Neural-network predictions for known or invented materials:

[ML-r2SCAN meta-GGA] Sr3VSe3 (space group Cmcm): hole mass = 5.9 m_e
[ML-r2SCAN+rVV10] YGaF6 (0001) surface (space group R-3): ionization energy = 9.75 eV